Estimates, from a fitted model

C2/m Sc2Ge2O7 datasheet
ML-estimated linear thermal expansion coefficient (typ.): -1.1 10⁻⁶ K⁻¹